{"formula": "LiTl2IF6", "sg": "C2/m, monoclinic", "xc": "ML-r²SCAN+rVV10", "estimated smallest direct gap including spin–orbit coupling (SOC) [eV]": 2.69}